According to ML-r2SCAN+rVV10 with HSE06 band edges, Al3Sc(111) on Ca-ended CaZrO3(010) (orthorhombic perovskite structure) has an n-type barrier height of 1.15 eV.
According to ML-r2SCAN+rVV10 with HSE06 band edges, a NiAl (110)/ilmenite-structured ZnTiO3 (0001) stack has an n-type barrier height of 1.32 eV.
According to ML-r2SCAN+rVV10 with HSE06 band edges, a Pt (111)/antifluorite-structured Na2O (111) stack has an n-type barrier height of 2.66 eV.
According to ML-r2SCAN+rVV10 with HSE06 band edges, a Pt (001)/SiO2 (0001) (quartz type) stack has an n-type barrier height of 3.36 eV.